Surrogate-model predictions

| Crystal | Space group | Case | Functional | Remark | Result |
|---|---|---|---|---|---|
| fluorite-type CoSi2 | - | diffusion of the Cu_{Si}-V_{Si} complex | surrogate DFT (r2SCAN) | - | migration barrier 1.73 eV |
| Ir | - | diffusion of the Pt_{Ir}-V_{Ir} complex | estimated DFT (r2SCAN) | - | migration barrier 2.57 eV |
| diamond-cubic Ge | Fd-3m | Mg on Ge's site next to Zn on Ge's site | estimated hybrid DFT (HSE06) | - | binding energy (positive if they attract) (Mg_Ge(-2) + Zn_Ge(-2) + 3 h⁺ → Mg_Ge–Zn_Ge(-1)) -0.1 eV |
| α-Al2O3 | - | vacancy–Fe complex (V_{Al}–Fe_{Al}) | ML-hybrid DFT (HSE06) | shallow levels aren't counted | transition level above valence band (+1/0) 0.97 eV |